Output of a DFT surrogate.

When Ti2BiKO6 in R3 is calculated with ML-r²SCAN, the strongest infrared line is 314 cm-1.
We ran ML-r²SCAN and HSE06 on TaEuCsKO5 in P4/nmm and found that its strongest infrared line is 370 cm-1.
We ran ML-r²SCAN on Sr3CaTeSe3O16 in C222 and found that its strongest infrared line is 768 cm-1.
We ran ML-r²SCAN+rVV10 and r²SCAN on KPrS2 in R-3m and found that its strongest infrared line is 175 cm-1.
When Ag3FrSeF4 in P2 is calculated with ML-r²SCAN, the strongest infrared line is 316 cm-1.
When ZrMg2O4 in Fddd is calculated with ML-r²SCAN, the strongest infrared line is 510 cm-1.
When MnK6O4 in P6_3mc is calculated with ML-r²SCAN+U and HSE06, the strongest infrared line is 336 cm-1.
When SnAg2MgS4 in I-42m is calculated with ML-r²SCAN+rVV10 and r²SCAN, the strongest infrared line is 335 cm-1.
We ran ML-r²SCAN and HSE06 on MnSrTeO6 in P-31c and found that its strongest infrared line is 499 cm-1.
We ran ML-r²SCAN on Mg5SrS6 in C2/m and found that its strongest infrared line is 211 cm-1.
When WBa2O5 in C2 is calculated with ML-r²SCAN, the strongest infrared line is 588 cm-1.
When C10H8MgN6O4S2 in P-1 is calculated with ML-r²SCAN+rVV10 and HSE06, the strongest infrared line is 2443 cm-1.
When Ge10F8MnN6O4S2 in P-1 is calculated with ML-r²SCAN+rVV10 and HSE06, the strongest infrared line is 680 cm-1.
When TaZrCoO6 in P312 is calculated with ML-r²SCAN+U and HSE06, the strongest infrared line is 428 cm-1.
When SnAl2Te in I-42d is calculated with ML-r²SCAN+rVV10 and r²SCAN, the strongest infrared line is 283 cm-1.
We ran ML-r²SCAN+U and HSE06 on zinc rhodium oxide (ZnRh2O4) in I4_1/amd and found that its strongest infrared line is 543 cm-1.